Task: estimate the ML-r2SCAN+rVV10 with HSE06 band edges result for RuSi(110) (P2_13) with a Pt3Ge2(001) (Pnma) overlayer (remark: this method failed a lab check).
Answer: n-type Schottky barrier 0.41 eV

Task: estimate the ML-r2SCAN+rVV10 with HSE06 band edges result for BeS(110) (F-43m) with a Sn(110) (I4_1/amd) overlayer (remark: this method failed a lab check).
Answer: n-type Schottky barrier 1.75 eV

Q: What does ML-r2SCAN+rVV10 with HSE06 band edges give for Pnma PdSi(101) on P-3m1 SrMg2As2(0001), fit 2 (remark: this method failed a lab check)?
A: The n-type Schottky barrier is 0.98 eV.

Q: What does ML-r2SCAN+rVV10 with HSE06 band edges give for Th3N4(0001) (R-3m) with a TiN(100) (Fm-3m) overlayer (remark: this method failed a lab check)?
A: The n-type Schottky barrier is 0.46 eV.

Task: estimate the ML-r2SCAN+rVV10 with HSE06 band edges result for SrMg2Sb2(0001) (P-3m1) with a CrB4(100) (Pnnm) overlayer (remark: this method failed a lab check).
Answer: n-type Schottky barrier 0.41 eV

Q: What does ML-r2SCAN+rVV10 with HSE06 band edges give for KBr(110) (Fm-3m) with an Al(111) (Fm-3m) overlayer (remark: this method failed a lab check)?
A: The n-type Schottky barrier is 2.21 eV.

Q: What does ML-r2SCAN+rVV10 with HSE06 band edges give for PtF4(110) (Fdd2) with a TaSi2(10-11) (P6_422) overlayer (remark: this method failed a lab check)?
A: The n-type Schottky barrier is 1.23 eV.

Task: estimate the ML-r2SCAN+rVV10 with HSE06 band edges result for LiF(100) (Fm-3m) with a Co2FeSi(111) (Fm-3m) overlayer (remark: this method failed a lab check).
Answer: n-type Schottky barrier 4.80 eV